MgPNS2 in I-4 was studied in ML-r²SCAN+rVV10, where its predicted band gap Eg equals 3.5 eV.